Estimated by a model fitted to DFT

Q: What does ML-r²SCAN+rVV10 give for SrV2O6(100) with a fcc Co(111) overlayer (remark: this method failed a lab check: work of separation)?
A: The work of separation is 0.65 J/m².

Task: estimate the ML-r²SCAN+rVV10 result for Pb(001)/Bi2O3(−101) (bismite type) (remark: this method failed a lab check: a work of adhesion's change between two substrates).
Answer: work of separation 0.55 J/m²

Q: What does ML-r²SCAN+rVV10 give for P63/mmc Zr(0001) on P63/m Nb3S4(11-20)?
A: The work of separation is 2.84 J/m².

Q: What does ML-r²SCAN+rVV10 give for PrCd(111) with a Pa(110) overlayer?
A: The work of separation is 2.59 J/m².

Task: estimate the ML-r²SCAN+rVV10 result for Cmcm HfGe2(021) on Pm-3m VTc(111).
Answer: work of separation 4.07 J/m²

Q: What does ML-r²SCAN+rVV10 give for CaP(10-10) with an ilmenite-type CaSnO3(10-14) overlayer?
A: The work of separation is 1.29 J/m².

Task: estimate the ML-r²SCAN+rVV10 result for CaCN2(01-12) with a Fe3Si(100) overlayer (remark: this method failed a lab check: work of separation).
Answer: work of separation 1.14 J/m²

Q: What does ML-r²SCAN+rVV10 give for TiCoSb(110) with an AlInAs2(112) [zincblende (110)] overlayer?
A: The work of separation is 2.27 J/m².

Task: estimate the ML-r²SCAN+rVV10 result for Ni3Si(111) with a TaO2(100) overlayer.
Answer: work of separation 1.66 J/m²

Task: estimate the ML-r²SCAN+rVV10 result for ZnCl2(010) with a PtSe2(0001) overlayer (remark: this method failed a lab check: work of separation).
Answer: work of separation 0.25 J/m²

Q: What does ML-r²SCAN+rVV10 give for La2Zr2O7(110) with a BiGaO3(001) overlayer?
A: The work of separation is 0.79 J/m².

Task: estimate the ML-r²SCAN+rVV10 result for I4/mmm In(001) on P42/nmc HfO2(001) (remark: this method failed a lab check: work of separation).
Answer: work of separation 0.47 J/m²